Machine-learning estimates (not simulated directly).

formula  symmetry  theory  remark  result
NiCa2Ge3  P6/mmm  ML-r2SCAN meta-GGA  -  vibrational free energy F_vib at T = 50 K 29.8 meV per atom
Pd4TiZr2As4  Pm  ML-r2SCAN meta-GGA  -  rms band velocity at the Fermi level 2.37 ×10⁵ m/s
NiMnSc2  P4/mmm  ML-r2SCAN meta-GGA  probably metallic, and in good metals electrons carry most of the heat  minimum lattice thermal conductivity κ_min 0.92 W/m·K
GePt3Sb2  Pmc2_1  ML-r2SCAN meta-GGA  -  VLT (10 nm film) 19.6 %